| Compound | Symmetry | Method | Remark | Result |
|---|---|---|---|---|
| bilayer Bi2S3 | - | ML-r2SCAN+rVV10 | this method failed a lab check | ideal work of separation 0.27 J/m² |
| Be3F9Fe | P3, #143 | ML-DFT-r2SCAN | - | electronic dielectric constant 2.1 |
| Ba3ScCO6 | R-3c | ML-DFT-r2SCAN | - | electronic dielectric constant 4.1 |
| C4NbTa5(001) surface | C2/m, #12 | ML-DFT-r2SCAN | - | surface energy 3.1 J/m² |
| C17H17ClIN3O | Cc, #9 | ML-r2SCAN+U | - | valence-band hole effective mass 11 m_e |
| Al3Au4Sn | Pmm2, #25 | ML-DFT-r2SCAN | - | Drude plasma energy ħΩ_p 6.4 eV |
| Fm-3m SrS(100) on Fd-3m Si(110) | - | ML-r2SCAN+rVV10 | this method failed a lab check | work of separation W_sep 0.6 J/m² |
| BaSr2Y3F15 | P21 | ML-DFT-HSE06 | - | predicted E_gap 9.4 eV |